Estimates, from a fitted model

Each compound, then its ML-estimated band gap [eV]
Mg0.3Ti2Zn0.7O5 | 3.32
Mn0.9Zn0.1In2SnS5 | 1.51
SrSbAsO2 | 1.50
Na2HgTe2 | 1.35
SrZn0.7Cd0.3GeSe4 | 2.43
Ba9Re2NiAs6O32 | 2.72
SnH5CI2.22Br0.78N2 | 1.76
ZrS1.7Se0.3 | 1.56
Mg0.99Ca0.01O | 7.73
VSiSe3 | 1.06
Nb2Tl4S10.56Se0.44 | 1.73
BaY0.08Sb0.92Te3 | 0.59
Na2H3Ge3N3O4 | 4.33
AlZn3InS6 | 3.33
Mo0.92Se0.08O3 (P2_1/c) | 2.69
Rb3GePS7 | 2.85
Al0.79Ga0.21N | 5.29
ScCu0.95Co0.05Ca0.03O2 | 3.79
AgInSiSe4 | 2.17
La2Mo4O11 (C2/c) | 1.03
KHfCuTe3 | 0.52
Zn0.07Mn0.93Ga2Se4 (I-4) | 2.57
AgBiSe6F2 | 1.32
Li0.11Cu1.89ZnSnSe4 | 1.02
SrZnS0.94Se0.06O | 3.31
Si3N3.95C0.05 | 5.26
Cu1.98Ag0.02CoGeS4 | 1.72
Cs2ZnSe2 | 3.50
Tl0.75Cl0.25Br | 2.58
PrH0.92I1.8Cl0.2 | 3.44
K2MnCl9 (P-62m) | 1.73
K18BaGe6Se22 | 2.46